# Properties predicted by machine learning for real and hypothetical materials

We ran ML-r2SCAN+rVV10 with HSE06 band edges on the YPO$_{4}$(100)/Rh(001) interface and found that its n-type Schottky barrier height is 4.1 eV.
When the LaInO$_{3}$(001)/Zr(0001) interface is calculated with ML-r2SCAN+rVV10 with HSE06 band edges, the n-type Schottky barrier height is 0.7 eV.
We ran ML-r2SCAN+rVV10 with HSE06 band edges on Os(0001) on AlF3(01−12) (rhombohedral trifluoride structure) and found that its n-type Schottky barrier height is 2.4 eV.
When the MgF$_{2}$(110)/Tl(0001) interface is calculated with ML-r2SCAN+rVV10 with HSE06 band edges, the n-type Schottky barrier height is 2.1 eV.
We ran ML-r2SCAN+rVV10 with HSE06 band edges on the Nb$_{2}$O$_{5}$(111)/Zr(0001) interface and found that its n-type Schottky barrier height is 0.3 eV.
We ran ML-r2SCAN+rVV10 with HSE06 band edges on the PbF$_{2}$(111)/Hf(0001) interface and found that its n-type Schottky barrier height is 2.0 eV.
We ran ML-r2SCAN+rVV10 with HSE06 band edges on the CdF$_{2}$(111)/Na(110) interface and found that its n-type Schottky barrier height is -0.2 eV.
We ran ML-r2SCAN+rVV10 with HSE06 band edges on the α-cristobalite-structured SiO$_{2}$(101)/Li(110) interface and found that its n-type Schottky barrier height is 2.1 eV.
When the ThO$_{2}$(110)/Pd(001) interface is calculated with ML-r2SCAN+rVV10 with HSE06 band edges, the n-type Schottky barrier height is 3.7 eV.
We ran ML-r2SCAN+rVV10 with HSE06 band edges on the diamond-structured C(001)/Mo(110) interface and found that its n-type Schottky barrier height is 4.3 eV.
We ran ML-r2SCAN+rVV10 with HSE06 band edges on CuPd(110) on SiC(110) (zinc blende structure) and found that its n-type Schottky barrier height is 0.8 eV.
When the NaCl(110)/TiN(001) interface is calculated with ML-r2SCAN+rVV10 with HSE06 band edges, the n-type Schottky barrier height is 1.6 eV.
When the WO$_{3}$(001)/TiAl(101) interface is calculated with ML-r2SCAN+rVV10 with HSE06 band edges, the n-type Schottky barrier height is 0.0 eV.
We ran ML-r2SCAN+rVV10 with HSE06 band edges on the SrF$_{2}$(111)/Cd(0001) interface and found that its n-type Schottky barrier height is 3.2 eV.
When Pd(111) on Sb2O3(100) (valentinite structure) is calculated with ML-r2SCAN+rVV10 with HSE06 band edges, the n-type Schottky barrier height is 1.6 eV.
When the Al$_{2}$SiO$_{5}$(101)/NiAl(110) interface is calculated with ML-r2SCAN+rVV10 with HSE06 band edges, the n-type Schottky barrier height is 2.7 eV.